Compound; Symmetry; Functional; Electron effective mass m* [m_0]
LiNi(SO₄)F (lithium nickel fluorosulfate); Cmc2₁, orthorhombic; ML-r²SCAN+U; 24.1